Estimated by a model fitted to DFT

crystal	symmetry	case	method	remark	result
4H-CSi	-	Na_C–Ru_Si	ML-HSE06	shallow levels aren't counted	triple acceptor level (2−/3−) above E_v 3.07 eV
ZnTe	F-43m	N migration by the interstitial mechanism, zinc-blende, charge -2	ML-r2SCAN	-	migration barrier 1.26 eV
MgO	Fm-3m	C migration by the interstitial mechanism, rock-salt, charge +2	ML-r2SCAN	-	migration barrier 2.27 eV
InP	-	diffusion of phosphorus-site chlorine via phosphorus vacancies, +3 charge state	estimated r2SCAN	-	migration barrier 2.22 eV
cuprite (Cu2O)	-	In_Cu–Si_Cu	estimated HSE06	-	binding energy for neutral defects (positive if bound) 0.3 eV
HfO4Zr	Pc	Sr_Hf–Mn_i, ordered alloy structure	surrogate HSE06	-	binding energy for (Sr_Hf–Mn_i)^- formed from Sr_Hf^2- + Mn_i^+ (positive if bound) 0.72 eV
GaSb	-	Na_Ga–H_i	ML-predicted HSE06	-	binding energy for (Na_Ga–H_i)^- formed from Na_Ga^2- + H_i^+ (positive if bound) 0.95 eV
Si	-	diffusion of silicon-site manganese via silicon vacancies, neutral	ML-estimated r2SCAN	-	migration barrier 1.38 eV
Ge	-	Si_Ge–Mn_i	estimated HSE06	shallow levels aren't counted	double donor level (2+/+) above E_v 0.17 eV
α-quartz O2Si	P3221	native silicon interstitial next to vanadium in an interstitial position	ML-estimated HSE06	shallow levels aren't counted	triple donor level (3+/2+) above E_v 2.55 eV
monoclinic Ga2O3	-	Ag_Ga–Mn_i	ML-HSE06	shallow levels aren't counted	double donor level (2+/+) above E_v 0.83 eV
rutile O2Sn	-	K_Sn–Cl_i	ML-estimated HSE06	shallow levels aren't counted	donor level (+/0) above E_v 0.5 eV
Al2O3	C2/m	Ta migration by the interstitial mechanism, θ-phase, charge +5	ML-r2SCAN	-	migration barrier 2.33 eV
2H-MoS2	P63/mmc	Ca_Mo–F_i	ML-HSE06	shallow levels aren't counted	triple acceptor level (2−/3−) above E_v 1.16 eV
2H-Se2W	P63/mmc	Cd_W–Na_i	ML-predicted HSE06	shallow levels aren't counted	donor level (+/0) below E_c 1.4 eV
ZrSiO4	I41/amd	interstitial Ni next to interstitial vanadium (V, which isn't a vacancy)	estimated HSE06	-	binding energy for (Ni_i–vanadium_i)^4+ formed from Ni_i^2+ + vanadium_i^2+ (positive if bound) -1.05 eV